# Output of a DFT surrogate for real and hypothetical materials (not simulated directly)

According to an ML model of the study of adsorption in HSE06+D4 (starting from r2SCAN+rVV10's structures), a (110)-oriented Mo3Al2B12 surface [Cmmm, orthorhombic] has a CO adsorption energy (HSE06+D4) of -1.79 eV.
At the ML-r2SCAN+rVV10 level, Ir(111)/PtS2 monolayer shows an unrelaxed work of separation W_sep of 1.78 J/m2.